Estimates, from a fitted model

Recall: the ML-estimated Debye temperature Θ_D of Al1 As1 Ni2 is 392 K. Recall: the ML-estimated Debye temperature Θ_D of La2.85Tb0.15Ni2B2N2.9 is 292 K. Recall: the ML-estimated Debye temperature Θ_D of LiPt6 is 273 K. Recall: the ML-estimated Debye temperature Θ_D of P4 Rh5 Sn2 Sr2 is 281 K. Recall: the ML-estimated Debye temperature Θ_D of Si3Ag2B6Au19 is 177 K.